Predictions of a model fitted to DFT for real and hypothetical materials (not calculations).

| Crystal | Space group | Theory | Highest transverse thin-film piezoelectric coefficient e31,f [C/m2] |
|---|---|---|---|
| ordered GaSb0.125As0.875 | C2 | ML-r2SCAN+rVV10 and r2SCAN | 0.265 |
| Cs4Al4Te6SeS | C2 | ML-r2SCAN+rVV10 and r2SCAN | 0.104 |
| CaSnSb2 | I-42d | ML-r2SCAN+rVV10 and r2SCAN | 0.83 |
| MgAl2Te4 | P-42m | ML-r2SCAN+rVV10 and r2SCAN | 0.094 |
| InS (indium monosulfide) | R3m | ML-r2SCAN+rVV10 and r2SCAN | 0.148 |
| Li2B6O9Cl2 | Cc | ML-DFT (r2SCAN) | 0.274 |
| CdInAsS | R3m | ML-r2SCAN+rVV10 and r2SCAN | 0.121 |
| BiScS3 | R3m | ML-r2SCAN+rVV10 and r2SCAN | 0.91 |
| NH4BAsO4F | Cc | ML-r2SCAN+rVV10 and r2SCAN | 0.153 |
| KZn2Ga2AgO6 | R3 | ML-DFT (r2SCAN) | 0.64 |
| Th3Ti3Cu4Sb7Ir3 | I-42m | ML-DFT (r2SCAN) | 0.47 |
| SrPt2SnSe2S2 | C2 | ML-r2SCAN+rVV10 and r2SCAN | 0.60 |
| Mg2MoO5 | C2 | ML-DFT (r2SCAN) | 0.81 |
| Bi3InSe6 | R3m | ML-r2SCAN+rVV10 and r2SCAN | 1.71 |
| ordered Bi2Te1.5S1.5 | P-421m | ML-r2SCAN+rVV10 and r2SCAN | 0.355 |
| ScNbO4 | Pnc2 | ML-DFT (r2SCAN) | 2.15 |
| Na3Gd(GeO3)3 | Ama2 | ML-r2SCAN and HSE06 | 0.38 |
| RbGe3SbO9 | Imm2 | ML-DFT (r2SCAN) | 0.115 |
| MgCo4B3H16 | P1 | ML-DFT (r2SCAN) | 0.348 |
| MnGa2O4 (manganese gallate) | I-42m | ML-r2SCAN and PBEsol+U | 0.45 |
| LiCdInS3 | Cm | ML-r2SCAN+rVV10 and r2SCAN | 0.348 |
| Cs3SbO3 | P213 | ML-DFT (r2SCAN) | 0.059 |
| CaZn2Rh2O6 | Pmc21 | ML-DFT (r2SCAN) | 1.19 |
| CrZrNbO6 | P42nm | ML-r2SCAN+U and HSE06 | 0.57 |